Surrogate-model predictions

surrogate r²SCAN+rVV10 predicts that Fm-3m Ag(100) on Fdd2 Sr3P4(010) (remark: this method failed a lab check: work of separation) has an ideal work of separation of 1 J/m2. surrogate r²SCAN+rVV10 gives the PdAs₂(110) [Pa3̄]/BaMgF₄(010) [Cmc2₁] interface (remark: this method failed a lab check: work of separation) an ideal work of separation of 0.4 J/m2. surrogate r²SCAN+rVV10 predicts that the BeS(100) [F4̄3m]/RbF(100) [Fm3̄m] interface has an ideal work of separation of 0.8 J/m2. surrogate r²SCAN+rVV10 predicts that the TaAs(103) [I4₁md]/PdCoO₂(011̄5) [R3̄m] interface has an ideal work of separation of 2.3 J/m2. surrogate r²SCAN+rVV10 predicts that Pm-3m LuMg(100) on P-3m1 Ag2BaS2(0001) (remark: this method failed a lab check: work of separation) has an ideal work of separation of 2.8 J/m2. surrogate r²SCAN+rVV10 gives Ti(0001) on WSi-ended W5Si3(110) (W5Si3 structure) (remark: this method has passed no lab check, and failed one on pairs that react) an ideal work of separation of 5 J/m2. surrogate r²SCAN+rVV10 predicts that P-6m2 WC(10-10) on Pm-3m HoMg(100) has an ideal work of separation of 3.9 J/m2. surrogate r²SCAN+rVV10 gives the Sn(100) [I4₁/amd]/MoO₂(010) [P2₁/c] interface an ideal work of separation of 0.8 J/m2. surrogate r²SCAN+rVV10 predicts that the CuI(110) [F4̄3m]/Ta₂O₅(100) [C2/c] interface has an ideal work of separation of 0.2 J/m2. surrogate r²SCAN+rVV10 predicts that Pt(001) on MoB(110) (α-MoB structure) (remark: this method has passed no lab check, and failed one on pairs that react) has an ideal work of separation of 4.5 J/m2. surrogate r²SCAN+rVV10 predicts that the Zr₂Si(101) [I4/mcm]/NdPO₄(010) [P2₁/c] interface (remark: this method failed a lab check: work of separation) has an ideal work of separation of 1.4 J/m2. surrogate r²SCAN+rVV10 gives P63/mmc Sc2O2S(0001) on F-43m CdTe(111)B an ideal work of separation of 0.3 J/m2.